Calculated results with some random noise added

approximate HSE06 gives Y substituting for Al paired with Y occupying one Al site at nearest-neighbour distance in alpha-Al2O3 an energy lowering upon pairing, Y_Al(0) + Y_Al(+1) → Y_Al–Y_Al(+1) of 0.18 eV.

approximate HSE06 gives the nearest-neighbour configuration of a single C atom replacing Ga and the Ga vacancy in wurtzite GaN an energy lowering upon pairing, C_Ga(+1) + v_Ga(0) → C_Ga–v_Ga(+1) of 1.46 eV.

approximate HSE06 predicts that the nitrogen vacancy beside a Ca_Al substitution in wurtzite AlN (P63mc) has a binding energy, neutral complex from neutral partners of 4.93 eV.

approximate HSE06 predicts that a complex of Bi replacing a Si atom and Te replacing a Si atom in Si-I has a complex binding energy for total charge +3 of -0.99 eV.

approximate HSE06 gives N on the O site paired with Y replacing a Hf atom in polar orthorhombic HfO2 (remark: N_O–Y_Hf(+4) has rearranged away from the named sites; N_O–Y_Hf(+4) may not be converged; the host may rearrange around N_O(+5); N_O(+5) may not be converged) a charge-conserving binding energy for N_O(+5) + Y_Hf(-1) → N_O–Y_Hf(+4) of 1.43 eV.

approximate HSE06 predicts that an interstitial C atom immediately neighbouring an interstitial O atom in 4H-SiC has a binding energy (positive if they attract) (C_i(-1) + O_i(0) → C_i–O_i(-1)) of 2.07 eV.

approximate HSE06 gives a Si atom occupying a Hf site paired with a vacant Zr site in HfZrO4 (Pc) (an ordered alloy) (remark: the host may rearrange around Si_Hf–v_Zr(-1); Si_Hf–v_Zr can rearrange into a lower defect; the host may rearrange around v_Zr(-1); v_Zr can rearrange into a lower defect) a pair binding energy at total charge -1 of 0.65 eV.

approximate HSE06 gives Cl on O's site next to Ta on Zr's site in monoclinic ZrO2 a complex binding energy with E_F at the conduction band's bottom of 0.68 eV.